# A fitted model's guesses for possibly hypothetical materials

CrAlMgSe4 (No. 74) (300 K) was studied in ML-r2SCAN meta-GGA, where its k_L (no isotope scattering) equals 9.6 W/(m K).
Within ML-RPBE, the (11-20) surface of Ta6Te14Pd3W (R3) is found to have a N adsorption energy (RPBE) of -0.28 eV.
Within ML-r2SCAN meta-GGA, a neutral missing nitrogen atom (Va_N) in V3TiN4 (No. 221) (N-rich chemical potentials) is found to have a formation energy E_f of 1.90 eV.
Within ML-r2SCAN meta-GGA, the (10-13) surface of CaTi2N3 (P-3m1) is found to have a surface energy per unit area of 1.36 J m⁻².
Within ML-r²SCAN+rVV10, Sn3In2MgNa2P6 (No. 4) is found to have a shear modulus of 23.0 GPa.
Within ML-r²SCAN+rVV10 with HSE06 band edges, hexagonal ruthenium(10-10) on orthorhombic bismuth metasilicate (100) (remark: this method failed a lab check) is found to have a Schottky barrier height for electrons of 1.41 eV.
Within ML-HSE06 hybrid DFT, Ti8Ni2CaO19 (No. 1) is found to have a predicted band gap of 3.88 eV.
Within ML-r2SCAN meta-GGA, a (110)-oriented Al5AgSc surface (No. 123) is found to have a surface energy per unit area of 1.14 J m⁻².
Within ML-r2SCAN meta-GGA, MoCu2O4F2 (No. 60) is found to have an average electron effective mass of 8.5 m_0.
Within ML-r²SCAN+rVV10, NiI2 in bilayer form (remark: this method failed a lab check) is found to have a separation work of 0.228 J m⁻².
Within ML-r²SCAN+rVV10, rhombohedral indium monoselenide (0001) with a cubic trivanadium silicide (111) overlayer (remark: this method failed a lab check) is found to have an interface separation energy of 2.16 J m⁻².
SnCr2Al2Mn2S12 (No. 14) (300 K) was studied in ML-r2SCAN meta-GGA, where its k_L (no isotope scattering) equals 4.9 W/(m K).